crystalline V3MoN4 on amorphous HfO2; ML-r2SCAN (remark: a learned potential made the glass; this method failed a lab check); effective work function (EWF) 3.99 eV
Al2Rh9La3 in Immm; ML-r²SCAN+rVV10; E_f -0.68 eV/atom
NbTa2O8 in P-1; ML-HSE06+D3; predicted band-gap energy 3.52 eV
I4/mmm VNi3(101) on F-43m InP(111)B; ML-r²SCAN+rVV10 (remark: this method failed a lab check); separation work 3.95 J/m^2
Co8H10O5 in P21; ML-r²SCAN+rVV10; hole mass 10.7 m_0
(110) In4LaKI8 surface in I-4, from the bulk band edges; ML-r²SCAN+rVV10; ionization potential (IP) 5.26 eV
ordered CaMg0.5Cd0.5Rh2O5 in P-1; ML-r2SCAN; εs 13.1
In0.5625Ga0.4375As/In0.4375Ga0.5625Sb heterostructure, (110) orientation, at the in-plane lattice constant of InAs; ML-HSE06 + SOC (remark: this method failed a lab check); barrier height for electrons going from In0.5625Ga0.4375As to In0.4375Ga0.5625Sb 0.93 eV